ML-r²SCAN predicts that Zn₂AuCa₂PtTi₂ (P4̄m2) (remark: probably metallic, and in good metals electrons carry most of the heat) has a κ_L,min of 0.649 W/(m·K).
ML-r²SCAN gives TaRuV (P6₃/mmc) (remark: probably metallic, and in good metals electrons carry most of the heat) a κ_L,min of 1.05 W/(m·K).